# Estimates from a network trained on simulations (not first-principles results)

ML-r2SCAN+rVV10 run on non-crystalline SnO2–In2O3–Ga2O3–ZnO (48.6 mol% SnO2, 18.9 mol% In2O3, 16.2 mol% Ga2O3, 16.2 mol% ZnO) (remark: a learned potential made the glass) finished: mass density = 6.3 g/cm³
ML-hybrid DFT (HSE06) run on Mn2TlGaO7 (P-3) finished: predicted band gap = 2.6 eV
ML-HSE06 + spin-orbit coupling run on GaAs/SiGe (Ge fraction 0.78125) heterojunction, coherently strained to (001)-oriented Si0.75Ge0.25 (remark: this method failed a lab check) finished: conduction band offset ΔEc (positive if lower in GaAs) = -0.1 eV
ML-DFT (r2SCAN) run on F5H4Na (I41/a) finished: effective mass of a hole (m*h) = 18 m₀